A fitted model's guesses (not first-principles results)

amorphous Al40Si31B29 oxide was studied in ML-r2SCAN with HSE06's shift (remark: a learned potential made the glass; this method failed a lab check), where its estimated Tauc band gap equals 6.76 eV. amorphous B<sub>0.77</sub>Si<sub>0.23</sub>O<sub>1.615</sub> was studied in ML-r2SCAN with HSE06's shift (remark: a learned potential made the glass; this method failed a lab check), where its estimated Tauc band gap equals 8.06 eV.